the interface of GaAs₀.₈₇₅P₀.₁₂₅ with In₀.₀₆₂₅Al₀.₉₃₇₅As on a (001) InP substrate was studied in ML-HSE06 + spin-orbit coupling (remark: this method failed a lab check), where its conduction band offset of In₀.₀₆₂₅Al₀.₉₃₇₅As with respect to GaAs₀.₈₇₅P₀.₁₂₅ equals 0.37 eV.

the interface of In₀.₆₂₅Ga₀.₃₇₅P₀.₁₈₇₅Sb₀.₈₁₂₅ with AlSb on a (001) ZnTe substrate was studied in ML-HSE06 + spin-orbit coupling (remark: this method failed a lab check), where its conduction band offset of AlSb with respect to In₀.₆₂₅Ga₀.₃₇₅P₀.₁₈₇₅Sb₀.₈₁₂₅ equals 0.71 eV.

Within ML-HSE06 + spin-orbit coupling, InAs0.75P0.25/In0.75Al0.0625Ga0.1875As on InP(001) (remark: this method failed a lab check) is found to have a conduction band offset of In₀.₇₅Al₀.₀₆₂₅Ga₀.₁₈₇₅As with respect to InAs₀.₇₅P₀.₂₅ of 0.01 eV.

In0.5Ga0.5As/In0.25Ga0.75As on InP(001) was studied in ML-HSE06 + spin-orbit coupling (remark: this method failed a lab check), where its conduction band offset of In₀.₂₅Ga₀.₇₅As with respect to In₀.₅Ga₀.₅As equals 0.04 eV.

Within ML-HSE06 + spin-orbit coupling, the interface of Si₀.₀₃₁₂₅Ge₀.₉₆₈₇₅ with Ge on a (001) AlP₀.₃₁₂₅Sb₀.₆₈₇₅ substrate (remark: this method failed a lab check) is found to have a conduction band offset of Ge with respect to Si₀.₀₃₁₂₅Ge₀.₉₆₈₇₅ of 0.00 eV.

Within ML-HSE06 + spin-orbit coupling, the interface of GaAs₀.₆₈₇₅P₀.₃₁₂₅ with GaAs on a (001) GaP₀.₆₂₅Sb₀.₃₇₅ substrate (remark: this method failed a lab check) is found to have a conduction band offset of GaAs with respect to GaAs₀.₆₈₇₅P₀.₃₁₂₅ of -0.17 eV.

the interface of AlAs₀.₆₂₅Sb₀.₃₇₅ with GaAs₀.₆₂₅Sb₀.₃₇₅ on a (110) InP substrate was studied in ML-HSE06 + spin-orbit coupling (remark: this method failed a lab check), where its conduction band offset of GaAs₀.₆₂₅Sb₀.₃₇₅ with respect to AlAs₀.₆₂₅Sb₀.₃₇₅ equals -0.50 eV.

Within ML-HSE06 + spin-orbit coupling, Al0.25Ga0.75Sb/In0.25Ga0.75As0.1875Sb0.8125 on GaSb(001) (remark: this method failed a lab check) is found to have a conduction band offset of In₀.₂₅Ga₀.₇₅As₀.₁₈₇₅Sb₀.₈₁₂₅ with respect to Al₀.₂₅Ga₀.₇₅Sb of -0.50 eV.

Within ML-HSE06 + spin-orbit coupling, the interface of Zn₀.₅₆₂₅Cd₀.₄₃₇₅Se with In₀.₂₅Al₀.₇₅As on a (001) AlAs₀.₀₆₂₅Sb₀.₉₃₇₅ substrate (remark: this method failed a lab check) is found to have a conduction band offset of In₀.₂₅Al₀.₇₅As with respect to Zn₀.₅₆₂₅Cd₀.₄₃₇₅Se of 0.48 eV.

Within ML-HSE06 + spin-orbit coupling, GaAs0.6875P0.3125/GaAs0.25Sb0.75 on In0.9625Ga0.0375P(001) (remark: this method failed a lab check) is found to have a conduction band offset of GaAs₀.₂₅Sb₀.₇₅ with respect to GaAs₀.₆₈₇₅P₀.₃₁₂₅ of 0.28 eV.

Within ML-HSE06 + spin-orbit coupling, the interface of Hg₀.₄₃₇₅Mg₀.₅₆₂₅Te with CdTe on a (110) InSb substrate (remark: this method failed a lab check) is found to have a conduction band offset of CdTe with respect to Hg₀.₄₃₇₅Mg₀.₅₆₂₅Te of 0.11 eV.

Within ML-HSE06 + spin-orbit coupling, the interface of In₀.₇₅Al₀.₂₅P with AlAs₀.₆₂₅P₀.₃₇₅ on a (001) In₀.₁₂₅Al₀.₈₇₅As substrate (remark: this method failed a lab check) is found to have a conduction band offset of AlAs₀.₆₂₅P₀.₃₇₅ with respect to In₀.₇₅Al₀.₂₅P of -0.23 eV.

Within ML-HSE06 + spin-orbit coupling, the interface of In₀.₅Al₀.₀₆₂₅Ga₀.₄₃₇₅As with In₀.₉₃₇₅Ga₀.₀₆₂₅P₀.₃₁₂₅Sb₀.₆₈₇₅ on a (110) InP substrate (remark: this method failed a lab check) is found to have a conduction band offset of In₀.₉₃₇₅Ga₀.₀₆₂₅P₀.₃₁₂₅Sb₀.₆₈₇₅ with respect to In₀.₅Al₀.₀₆₂₅Ga₀.₄₃₇₅As of 0.22 eV.

the interface of In₀.₃₇₅Ga₀.₆₂₅As with Al₀.₃₁₂₅Ga₀.₆₈₇₅As₀.₃₇₅Sb₀.₆₂₅ on a (110) InP substrate was studied in ML-HSE06 + spin-orbit coupling (remark: this method failed a lab check), where its conduction band offset of Al₀.₃₁₂₅Ga₀.₆₈₇₅As₀.₃₇₅Sb₀.₆₂₅ with respect to In₀.₃₇₅Ga₀.₆₂₅As equals 0.86 eV.

Within ML-HSE06 + spin-orbit coupling, In0.0625Al0.5625Ga0.375N/Mg0.1875Zn0.8125O on Cd0.1875Zn0.8125O(0001) (remark: this method failed a lab check) is found to have a conduction band offset of Mg₀.₁₈₇₅Zn₀.₈₁₂₅O with respect to In₀.₀₆₂₅Al₀.₅₆₂₅Ga₀.₃₇₅N of -0.52 eV.

Within ML-HSE06 + spin-orbit coupling, the interface of In₀.₃₁₂₅Ga₀.₆₈₇₅P₀.₈₇₅As₀.₁₂₅ with Al₀.₈₇₅Ga₀.₁₂₅As₀.₈₁₂₅P₀.₁₈₇₅ on a (001) InP substrate (remark: this method failed a lab check) is found to have a conduction band offset of Al₀.₈₇₅Ga₀.₁₂₅As₀.₈₁₂₅P₀.₁₈₇₅ with respect to In₀.₃₁₂₅Ga₀.₆₈₇₅P₀.₈₇₅As₀.₁₂₅ of 0.09 eV.

Within ML-HSE06 + spin-orbit coupling, the interface of InAs₀.₁₂₅P₀.₈₇₅ with ZnS₀.₅₆₂₅Te₀.₄₃₇₅ on a (001) ZnS₀.₈₁₂₅Te₀.₁₈₇₅ substrate (remark: this method failed a lab check) is found to have a conduction band offset of ZnS₀.₅₆₂₅Te₀.₄₃₇₅ with respect to InAs₀.₁₂₅P₀.₈₇₅ of 0.70 eV.

Within ML-HSE06 + spin-orbit coupling, the interface of In₀.₂₅Al₀.₇₅P with Al₀.₁₂₅Ga₀.₈₇₅As₀.₇₅Sb₀.₂₅ on a (110) InP substrate (remark: this method failed a lab check) is found to have a conduction band offset of Al₀.₁₂₅Ga₀.₈₇₅As₀.₇₅Sb₀.₂₅ with respect to In₀.₂₅Al₀.₇₅P of -0.15 eV.

the interface of Al₀.₃₁₂₅Ga₀.₆₈₇₅As₀.₆₂₅Sb₀.₃₇₅ with In₀.₈₇₅Ga₀.₁₂₅As on a (001) InP substrate was studied in ML-HSE06 + spin-orbit coupling (remark: this method failed a lab check), where its conduction band offset of In₀.₈₇₅Ga₀.₁₂₅As with respect to Al₀.₃₁₂₅Ga₀.₆₈₇₅As₀.₆₂₅Sb₀.₃₇₅ equals -0.82 eV.

Within ML-HSE06 + spin-orbit coupling, the interface of In₀.₆₈₇₅Al₀.₃₁₂₅As with In₀.₂₅Al₀.₇₅As₀.₅₆₂₅Sb₀.₄₃₇₅ on a (001) InAs substrate (remark: this method failed a lab check) is found to have a conduction band offset of In₀.₂₅Al₀.₇₅As₀.₅₆₂₅Sb₀.₄₃₇₅ with respect to In₀.₆₈₇₅Al₀.₃₁₂₅As of 0.76 eV.

Within ML-HSE06 + spin-orbit coupling, the interface of Al₀.₈₇₅Ga₀.₁₂₅As with AlAs₀.₅₆₂₅P₀.₄₃₇₅ on a (110) GaAs substrate (remark: this method failed a lab check) is found to have a conduction band offset of AlAs₀.₅₆₂₅P₀.₄₃₇₅ with respect to Al₀.₈₇₅Ga₀.₁₂₅As of -0.20 eV.

the interface of Si with GaAs₀.₁₂₅P₀.₅₆₂₅Sb₀.₃₁₂₅ on a (001) Si₀.₅Ge₀.₅ substrate was studied in ML-HSE06 + spin-orbit coupling (remark: this method failed a lab check), where its conduction band offset of GaAs₀.₁₂₅P₀.₅₆₂₅Sb₀.₃₁₂₅ with respect to Si equals 0.75 eV.

the interface of Al₀.₁₈₇₅Ga₀.₈₁₂₅As₀.₈₇₅P₀.₁₂₅ with In₀.₀₆₂₅Al₀.₉₃₇₅P on a (001) In₀.₇₅Ga₀.₂₅As substrate was studied in ML-HSE06 + spin-orbit coupling (remark: this method failed a lab check), where its conduction band offset of In₀.₀₆₂₅Al₀.₉₃₇₅P with respect to Al₀.₁₈₇₅Ga₀.₈₁₂₅As₀.₈₇₅P₀.₁₂₅ equals -0.03 eV.

Within ML-HSE06 + spin-orbit coupling, In0.0625Ga0.9375P/Hg0.125Mg0.875S on Si(001) (remark: this method failed a lab check) is found to have a conduction band offset of Hg₀.₁₂₅Mg₀.₈₇₅S with respect to In₀.₀₆₂₅Ga₀.₉₃₇₅P of -0.20 eV.

Within ML-HSE06 + spin-orbit coupling, the interface of MgS with AlAs₀.₆₈₇₅Sb₀.₃₁₂₅ on a (001) In₀.₃₇₅Ga₀.₆₂₅As substrate (remark: this method failed a lab check) is found to have a conduction band offset of AlAs₀.₆₈₇₅Sb₀.₃₁₂₅ with respect to MgS of -0.13 eV.

Within ML-HSE06 + spin-orbit coupling, the interface of Al₀.₂₅Ga₀.₇₅As with ZnS₀.₆₂₅Se₀.₃₇₅ on a (110) Zn₀.₉₃₇₅Cd₀.₀₆₂₅S substrate (remark: this method failed a lab check) is found to have a conduction band offset of ZnS₀.₆₂₅Se₀.₃₇₅ with respect to Al₀.₂₅Ga₀.₇₅As of 0.15 eV.

Within ML-HSE06 + spin-orbit coupling, Al0.875Ga0.125As/Al0.375Ga0.625As0.75Sb0.25 on In0.125Ga0.875As(001) (remark: this method failed a lab check) is found to have a conduction band offset of Al₀.₃₇₅Ga₀.₆₂₅As₀.₇₅Sb₀.₂₅ with respect to Al₀.₈₇₅Ga₀.₁₂₅As of 0.16 eV.

the interface of In₀.₈₁₂₅Al₀.₁₈₇₅P with Al₀.₅₆₂₅Ga₀.₄₃₇₅As on a (110) InP substrate was studied in ML-HSE06 + spin-orbit coupling (remark: this method failed a lab check), where its conduction band offset of Al₀.₅₆₂₅Ga₀.₄₃₇₅As with respect to In₀.₈₁₂₅Al₀.₁₈₇₅P equals 0.13 eV.

the interface of Al₀.₆₈₇₅Ga₀.₃₁₂₅N with In₀.₀₆₂₅Al₀.₈₁₂₅Ga₀.₁₂₅N on a (101̄0) GaN substrate was studied in ML-HSE06 + spin-orbit coupling (remark: this method failed a lab check), where its conduction band offset of In₀.₀₆₂₅Al₀.₈₁₂₅Ga₀.₁₂₅N with respect to Al₀.₆₈₇₅Ga₀.₃₁₂₅N equals -0.06 eV.

the interface of InAs with In₀.₅Al₀.₅As on a (001) Zn₀.₃₇₅Cd₀.₆₂₅Se substrate was studied in ML-HSE06 + spin-orbit coupling (remark: this method failed a lab check), where its conduction band offset of In₀.₅Al₀.₅As with respect to InAs equals 0.69 eV.

Within ML-HSE06 + spin-orbit coupling, In0.1875Al0.8125N/AlN on In0.375Ga0.625N(0001) (remark: this method failed a lab check) is found to have a conduction band offset of AlN with respect to In₀.₁₈₇₅Al₀.₈₁₂₅N of 0.84 eV.

Within ML-HSE06 + spin-orbit coupling, the interface of Al₀.₅₆₂₅Ga₀.₄₃₇₅As₀.₆₂₅Sb₀.₃₇₅ with InP on a (110) GaAs substrate (remark: this method failed a lab check) is found to have a conduction band offset of InP with respect to Al₀.₅₆₂₅Ga₀.₄₃₇₅As₀.₆₂₅Sb₀.₃₇₅ of -0.28 eV.